Approximate values: calculated results with some random noise added.

For the shift of the VBO and CBO (In0.5Ga0.5As − InP) for B_Ga or B_In at the In0.5Ga0.5As/InP(001) interface (incorporated dose: 1.43x10^14 at/cm2), the approximate HSE06 value is 0.0 eV.
If you need the band offset VBM(WSe2) − VBM(MoTeSe) for a bilayer with MoTeSe on top of WSe2 (remark: this method failed a lab check: barrier for holes), approximate r2SCAN+rVV10 with HSE06 band edges gives about 0.51 eV.
Question: For Se in place of Ge or Si at the interface of Si0.5Ge0.5 on Ge(001) (1.55×10¹⁴ per cm²) (remark: the alloy is an ordered stand-in), what is the impurity energy at the interface relative to the Ge interior in approximate HSE06? Answer: -0.18 eV.
For Ta on Hf's site next to interstitial O in HfZrO4 (Pc, an ordered alloy) (remark: the host may rearrange around Ta_Hf–O_i(+3)), we find the approximate HSE06 transition level (3+/+) above Ev to be about 0.38 eV.
Approximate r2SCAN+rVV10 with HSE06 band edges predicts the band offset VBM(GaSe) − VBM(HgI2) for a bilayer with HgI2 on top of GaSe (remark: this method failed a lab check: barrier for holes) to be -0.30 eV.
Within the approximate HSE06 approximation, the complex binding energy (neutral defects, positive means attraction) for Be substituting for Ga adjacent to Si substituting for Sb in GaSb-I takes the value -0.31 eV.
If approximate r²SCAN is used for diffusion of Ta-site Co via Ta vacancies in bcc Ta (Im-3m), the resulting highest transition-state energy among solute hops is about 1.80 eV.
